Surrogate-model predictions

| Formula | Symmetry | Case | Functional | Remark | +1/-1 thermodynamic level (from VBM) [eV] |
|---|---|---|---|---|---|
| HfO2 | Pca21 | F occupying one O site next to a single Si atom replacing O | ML-HSE06 | shallow levels aren't counted | 3.21 |